# ML estimates for possibly hypothetical materials

With ML-r2SCAN+rVV10, we obtain for Fr2LiYBr6 (space group Fm-3m) (temperature: 300 K) a C_V/V of 1.23 MJ/(m³ K).